Estimated by a model fitted to DFT

{"compound": "SiC2N4 (100) [Pn-3m] with a Na (100) [Im-3m] overlayer", "method": "ML-r2SCAN+rVV10", "remark": "this method failed a lab check: work of separation", "ideal work of separation (W_sep) [J/m2]": 0.9}
{"compound": "WC (11-20) [P-6m2] with a NbGa3 (101) [I4/mmm] overlayer", "method": "ML-r2SCAN+rVV10", "ideal work of separation (W_sep) [J/m2]": 3.7}
{"compound": "Pt2Si (100) [I4/mmm] with a PdTe (10-10) [P63/mmc] overlayer", "method": "ML-r2SCAN+rVV10", "ideal work of separation (W_sep) [J/m2]": 1.5}
{"compound": "Cr (110)/MnP-structured NiGe (111) interface", "method": "ML-r2SCAN+rVV10", "remark": "this method has passed no lab check, and failed one on pairs that react", "separation work [J/m2]": 3.7}
{"compound": "RbHoS2 (0001) [R-3m] with an Ag3PSe4 (010) [Pmn21] overlayer", "method": "ML-r2SCAN+rVV10", "ideal work of separation (W_sep) [J/m2]": 0.3}
{"compound": "MgCu2 (111) [Fd-3m] with a HfB2 (0001) [P6/mmm] overlayer", "method": "ML-r2SCAN+rVV10", "ideal work of separation (W_sep) [J/m2]": 4.1}
{"compound": "NbGe2 (10-11) [P6222] with a TaSi2 (10-11) [P6422] overlayer", "method": "ML-r2SCAN+rVV10", "ideal work of separation (W_sep) [J/m2]": 3.7}
{"compound": "AlAsO4 (01-12) [P3121] with a FeSe2 (010) [Pnnm] overlayer", "method": "ML-r2SCAN+rVV10", "ideal work of separation (W_sep) [J/m2]": 0.7}